Surrogate-model predictions:

We ran ML-HSE06 hybrid DFT on a Zr-on-Y substitution in SrYF5 in C2/c (remark: further charges may be stable) and found that its charge-state transition level (+/0) referenced to the VBM is 7.61 eV. We ran ML-r²SCAN with HSE06 band edges on Ta on Zr's site in CuZrTa2O8 in P2 (remark: further charges may be stable) and found that its charge-state transition level (+/0) referenced to the VBM is 3.12 eV. When a Sr-on-P substitution in ordered AlAs0.8P0.2 in P2_1 is calculated with ML-r²SCAN+rVV10 with HSE06 band edges (remark: further charges may be stable), the charge-state transition level (+/0) referenced to the VBM is 1.00 eV. We ran ML-r²SCAN+rVV10 with HSE06 band edges on a Cl-on-S substitution in Ba2ZrS4 in P2_1/m (remark: further charges may be stable) and found that its charge-state transition level (+/0) referenced to the VBM is 2.79 eV. When a Tb-on-Ba substitution in norsethite BaMg(CO3)2 in R-3c is calculated with ML-r²SCAN with HSE06 band edges (remark: further charges may be stable; 4f levels left out), the charge-state transition level (+/0) referenced to the VBM is 4.68 eV. We ran ML-r²SCAN+rVV10 with HSE06 band edges on Li on the Al site in LiCdAlTe3 in C222 (remark: further charges may be stable) and found that its charge-state transition level (+/0) referenced to the VBM is 0.31 eV. When interstitial Se in MgBe3Se4 in P-4m2 is calculated with ML-HSE06 hybrid DFT (remark: further charges may be stable), the charge-state transition level (+/0) referenced to the VBM is 0.45 eV. When F on S's site in Ca2SiS4 in Pnma is calculated with ML-HSE06 hybrid DFT (remark: further charges may be stable), the charge-state transition level (+/0) referenced to the VBM is 2.68 eV. We ran ML-DD-RSH-CAM on Ni on Cu's site in YCuS2 in Pnma (remark: further charges may be stable) and found that its charge-state transition level (+/0) referenced to the VBM is 1.56 eV. When a F-on-O substitution in NiO2 in P-3m1 is calculated with ML-r²SCAN+rVV10 with HSE06 band edges (remark: further charges may be stable), the charge-state transition level (+/0) referenced to the VBM is 1.34 eV. We ran ML-HSE06 hybrid DFT on interstitial Pd in Li2PdO2 in Immm (remark: further charges may be stable) and found that its charge-state transition level (+/0) referenced to the VBM is 1.78 eV. When interstitial H in Rb2SiAs2 in Ibam is calculated with ML-DD-RSH-CAM (remark: further charges may be stable), the charge-state transition level (+/0) referenced to the VBM is 1.08 eV. When a F-on-Te substitution in MnTe in P6_3/mmc is calculated with ML-r²SCAN+rVV10 with HSE06 band edges (remark: further charges may be stable), the charge-state transition level (+/0) referenced to the VBM is 0.91 eV. We ran ML-r²SCAN+rVV10 with HSE06 band edges on the Ga self-interstitial in GaAlSeS2 in Cc (remark: further charges may be stable) and found that its charge-state transition level (+/0) referenced to the VBM is 2.52 eV. When the Ge self-interstitial in Li2GeO2 in Immm is calculated with ML-r²SCAN with HSE06 band edges (remark: further charges may be stable), the charge-state transition level (+/0) referenced to the VBM is 1.56 eV. When Eu on La's site in La2Si2O7 in C2/m is calculated with ML-r²SCAN with HSE06 band edges (remark: further charges may be stable), the charge-state transition level (+/0) referenced to the VBM is 0.92 eV.